ML-r2SCAN+rVV10 gives P4/mmm TaRu(111) on Fm-3m Cu(100), fit 3 a work function difference (TaRu minus Cu) of -0.07 eV.
ML-r2SCAN+rVV10 predicts that I4/mcm CuAl2(110) on C2/m NbSb2(20-1) has a work function difference (CuAl2 minus NbSb2) of -0.38 eV.
ML-r2SCAN+rVV10 gives Sr2Nb5O9(001) on top of ruthenium(0001), coincidence cell 2 a work function difference (Sr2Nb5O9 minus Ru) of -2.48 eV.
ML-r2SCAN+rVV10 gives Fd-3m Bi2Ru2O7(111) on Fm-3m LaTe(100) a work function difference (Bi2Ru2O7 minus LaTe) of 1.98 eV.
ML-r2SCAN+rVV10 gives iron platinum (001) on top of NbGa3(001) a work function difference (FePt minus NbGa3) of 0.22 eV.
ML-r2SCAN+rVV10 predicts that copper(111) on top of niobium ditelluride (20-1) has a work function difference (Cu minus NbTe2) of -0.08 eV.
ML-r2SCAN+rVV10 gives P4/nmm ZrSiSe(001) on Pnma TiSi(210) a work function difference (ZrSiSe minus TiSi) of 0.42 eV.
ML-r2SCAN+rVV10 gives Y3Ge5(010) on top of Y2BiO2(001), coincidence cell 3 a work function difference (Y3Ge5 minus Y2BiO2) of -0.32 eV.
ML-r2SCAN+rVV10 predicts that I4/mmm In(101) on Imm2 Cu2GeTe3(121) has a work function difference (In minus Cu2GeTe3) of -0.68 eV.
ML-r2SCAN+rVV10 predicts that iron rhodium (110) on top of gold(111) has a work function difference (FeRh minus Au) of -0.40 eV.
ML-r2SCAN+rVV10 predicts that magnesium(10-11) on top of NbAu2(11-20) has a work function difference (Mg minus NbAu2) of -1.35 eV.
ML-r2SCAN+rVV10 gives Sr2Nb5O9(001) on top of ruthenium dioxide (100) a work function difference (Sr2Nb5O9 minus RuO2) of -3.36 eV.
ML-r2SCAN+rVV10 gives sodium(110) on top of bismuth(01-12) a work function difference (Na minus Bi) of -1.13 eV.
ML-r2SCAN+rVV10 predicts that Pa-3 CoS2(100) on Fd-3m YPt2(100) has a work function difference (CoS2 minus YPt2) of 1.01 eV.
ML-r2SCAN+rVV10 predicts that platinum(111) on top of thorium(111) has a work function difference (Pt minus Th) of 2.14 eV.
ML-r2SCAN+rVV10 predicts that zirconium carbide (100) on top of Hf3Te2(001) has a work function difference (ZrC minus Hf3Te2) of -0.02 eV.
ML-r2SCAN+rVV10 predicts that LaCd(100) on top of tetragonal yttrium disilicide (001) has a work function difference (LaCd minus YSi2) of -1.71 eV.
ML-r2SCAN+rVV10 predicts that TbHg(100) on top of Ti5Te4(100) has a work function difference (TbHg minus Ti5Te4) of -0.52 eV.
ML-r2SCAN+rVV10 gives Fm-3m TiC(100) on R32 Ni3S2(10-11), fit 2 a work function difference (TiC minus Ni3S2) of -0.11 eV.
ML-r2SCAN+rVV10 predicts that P63/mcm Zr5Al3C(0001) on Pm-3m PrB6(111) has a work function difference (Zr5Al3C minus PrB6) of -0.23 eV.
ML-r2SCAN+rVV10 predicts that scandium monoselenide (100) on top of copper(110), coincidence cell 4 has a work function difference (ScSe minus Cu) of -1.49 eV.
ML-r2SCAN+rVV10 predicts that titanium carbide (100) on top of ScPt(110) has a work function difference (TiC minus ScPt) of 0.93 eV.
ML-r2SCAN+rVV10 predicts that aluminum(100) on top of cobalt disilicide (110) has a work function difference (Al minus CoSi2) of -0.63 eV.
ML-r2SCAN+rVV10 predicts that Pt2B(10-10) on top of dicobalt boride (101) has a work function difference (Pt2B minus Co2B) of 0.87 eV.